Machine-learning estimates for real and hypothetical materials (not simulated directly).

With ML-r²SCAN with HSE06 band edges, we obtain for Si vacancy in CdSiAs2 [I-42d] (remark: further charges may be stable) a (0/−) acceptor level above the valence band of 1.11 eV. Calculations on a P dopant on a Se site (PSe) in iron selenide (FeSe2) [Pnnm] with ML-HSE06 (remark: further charges may be stable) yield a (0/−) acceptor level above the valence band of 0.72 eV. Calculations on a vacant B site (VB) in zinc blende BN with ML-HSE06 (remark: further charges may be stable) yield a (0/−) acceptor level above the valence band of 1.83 eV. Calculations on a Li dopant on a Cd site (LiCd) in cadmium tin oxide (CdSnO3) [R3c] with ML-DD-RSH-CAM (remark: further charges may be stable) yield a (0/−) acceptor level above the valence band of 1.65 eV. Calculations on Se on Cd's site in Ag2CdSiSe4 [I-42m] with ML-r²SCAN+rVV10 with HSE06 band edges (remark: further charges may be stable) yield a (0/−) acceptor level above the valence band of 0.97 eV. Calculations on a Mg dopant on a Ga site (MgGa) in lutetium gallium arsenide (LuGa7As8) [F-43m] with ML-r²SCAN with HSE06 band edges (remark: further charges may be stable) yield a (0/−) acceptor level above the valence band of 0.04 eV. Calculations on a Li dopant on a Cd site (LiCd) in ordered Hg0.5Cd0.5Se [P21/c] with ML-DD-RSH-CAM (remark: further charges may be stable) yield a (0/−) acceptor level above the valence band of 0.11 eV. With ML-r²SCAN with HSE06 band edges, we obtain for C on O's site in BaSnO3 [Pm-3m] (remark: further charges may be stable) a (0/−) acceptor level above the valence band of 2.68 eV. With ML-r²SCAN with HSE06 band edges, we obtain for a F dopant on a S site (FS) in strontium gallium aluminum sulfide (SrGaAlS4) [P4/nbm] (remark: further charges may be stable) a (0/−) acceptor level above the valence band of 2.96 eV. With ML-HSE06, we obtain for a Rb self-interstitial (Rb(i)) in GaRbPo2 [I4/mcm] (remark: further charges may be stable) a (0/−) acceptor level above the valence band of 1.25 eV. With ML-HSE06, we obtain for a vacant S site (VS) in ordered LiAl0.5Ga0.5Te1.5S0.5 [Fddd] (remark: further charges may be stable) a (0/−) acceptor level above the valence band of 2.06 eV. Calculations on a N dopant on a Se site (NSe) in Cd5OSe4 [I-4m2] with ML-r²SCAN with HSE06 band edges (remark: further charges may be stable) yield a (0/−) acceptor level above the valence band of 0.56 eV. Calculations on a N dopant on an O site (NO) in cuspidine-type Sr4Si2O7F2 with ML-r²SCAN with HSE06 band edges (remark: further charges may be stable) yield a (0/−) acceptor level above the valence band of 2.61 eV. Calculations on a N dopant on a Te site (NTe) in AgCaSbTe3 [P21/m] with ML-HSE06 (remark: further charges may be stable) yield a (0/−) acceptor level above the valence band of 0.00 eV. Calculations on a N dopant on a S site (NS) in CrLiP2S7 [C2] with ML-HSE06 (remark: further charges may be stable) yield a (0/−) acceptor level above the valence band of 0.90 eV. With ML-r²SCAN+rVV10 with HSE06 band edges, we obtain for a Li dopant on a Cd site (LiCd) in ordered CdTe0.75S0.25 [Pmm2] (remark: further charges may be stable) a (0/−) acceptor level above the valence band of 0.03 eV. Calculations on C on Sb's site in Ba5Sb4 [Cmce] with ML-HSE06 (remark: further charges may be stable) yield a (0/−) acceptor level above the valence band of 0.46 eV. With ML-HSE06, we obtain for Al on Si's site in Ca4Ga2Si2O11 [C2] (remark: further charges may be stable) a (0/−) acceptor level above the valence band of 0.80 eV. Calculations on an O self-interstitial (O(i)) in lanthanum aluminum oxide (LaAlO3) [P63cm] with ML-r²SCAN with HSE06 band edges (remark: further charges may be stable) yield a (0/−) acceptor level above the valence band of 1.89 eV. With ML-r²SCAN+rVV10 with HSE06 band edges, we obtain for a Sb dopant on an In site (SbIn) in strontium indium sulfide (SrIn2S4) [Fddd] (remark: further charges may be stable) a (0/−) acceptor level above the valence band of 2.78 eV. Calculations on Li on Ca's site in Li3CaCuS3 [R3m] with ML-HSE06 (remark: further charges may be stable) yield a (0/−) acceptor level above the valence band of 0.24 eV. With ML-r²SCAN with HSE06 band edges, we obtain for Nb vacancy in Be4AlNbO8 [P21/c] (remark: further charges may be stable) a (0/−) acceptor level above the valence band of 1.95 eV. With ML-DD-RSH-CAM, we obtain for a Ca dopant on a Mg site (CaMg) in magnesium tantalum nitride (Mg2TaN3) [C2/m] (remark: further charges may be stable) a (0/−) acceptor level above the valence band of 2.61 eV. Calculations on a Mg dopant on a Ca site (MgCa) in CaAl2O7B2 [R-3c] with ML-r²SCAN with HSE06 band edges (remark: further charges may be stable) yield a (0/−) acceptor level above the valence band of 6.49 eV.